Estimated by a model fitted to DFT

zinc-blende AlAs (F-43m), one Co atom in an interstitial position directly beside the C_i defect by ML-predicted HSE06 -> neutral-state association energy 1.64 eV
rutile GeO2 (P42/mnm), Ga atom occupying a Ge site next to an In atom occupying a Ge site by ML-estimated HSE06 -> binding energy (positive if they attract) (Ga_Ge(0) + In_Ge(0) → Ga_Ge–In_Ge(0)) 0.59 eV